All results below come from a machine-learned surrogate that estimates what the named method would give; none is a calculation or measurement. Some random noise has been added.

The ML-estimated r2SCAN work of separation (relaxed, with the impurity staying on whichever surface gives the lower energy) for the Pd(111)/delafossite-type PtCoO2(11-20) junction incorporating a sheet density of 1.3e15 Zr atoms per cm² (remark: not checked against measurements) is 4.53 J/m2.
With ML-estimated r2SCAN+rVV10, the relaxed film-substrate work of separation for Ir(001) in contact with LiTaO3(10-10) (lithium niobate structure) across an interface containing 0.85 ML of O (remark: this method failed a lab check: a work of adhesion's change between two substrates) is 0.6 J/m2.
Method: ML-estimated r2SCAN+rVV10; property: work of separation after relaxation; structure: the Al(001)-on-MgB2(10-11) (aluminium diboride structure) interface carrying B at an areal density of 5.9 nm^-2 (remark: this method has passed no lab check, and failed one on pairs that react); value: 2.5 J/m2.
Turning to Os(0001) on PtCoO2(01-12) (delafossite structure) with 7.2 atoms of F per square nanometre trapped beneath the film (remark: this method has passed no lab check, and failed one on pairs that react), the ML-estimated r2SCAN+rVV10 interfacial work of separation (both surfaces relaxed, impurity retained by the one that binds it more strongly) amounts to about 1.4 J/m2.
The ML-estimated r2SCAN+rVV10 prediction for the work of separation (relaxed separated slabs minus the joined interface, per unit area, with the impurity on its preferred side) of an overlayer of Ag(111) on Ru-ended caesium chloride-type RuSi(111) with C at a coverage of 1.33 ML at the buried interface (remark: this method has passed no lab check, and failed one on pairs that react) is about 1.4 J/m2.
Based on ML-estimated r2SCAN, the relaxed work of separation for an overlayer of Rh(001) on A-type sesquioxide-type La2O3(0001) with N at 3/4 monolayer coverage at the buried interface (remark: not checked against measurements) is estimated at 0.36 J/m².
